# Neural-network predictions for known or invented materials (not simulated directly)

[ML-r2SCAN+rVV10 with HSE06 band edges] P-3m1 PtTe2(0001) on I-42m Cu2CdGeTe4(110) (remark: this method failed a lab check): barrier height ΦBn = 0.21 eV
[ML-r2SCAN+rVV10 with HSE06 band edges] LaZn₅(0001) contact to hexagonal MoTe₂(0001) (remark: this method failed a lab check): barrier height ΦBn = 0.35 eV
[ML-r2SCAN+rVV10 with HSE06 band edges] Fd-3m MgCu2(111) on Fm-3m CaO(100) (remark: this method failed a lab check): barrier height ΦBn = 1.85 eV
[ML-r2SCAN+rVV10 with HSE06 band edges] CuS₂(100) contact to PbCl₂(100) (remark: this method failed a lab check): barrier height ΦBn = 1.77 eV
[ML-r2SCAN+rVV10 with HSE06 band edges] Pnma Fe3C(010) on Pnma SrSnO3(001) (remark: this method failed a lab check): barrier height ΦBn = 0.06 eV
[ML-r2SCAN+rVV10 with HSE06 band edges] Rh(100) contact to cubic ZnS(110) (remark: this method failed a lab check): barrier height ΦBn = 1.26 eV
[ML-r2SCAN+rVV10 with HSE06 band edges] MoN(11-20) contact to PbO(100) (remark: this method failed a lab check): barrier height ΦBn = 0.32 eV
[ML-r2SCAN+rVV10 with HSE06 band edges] TiSi₂(021) (Cmcm) contact to BaHBr(001) (remark: this method failed a lab check): barrier height ΦBn = 2.30 eV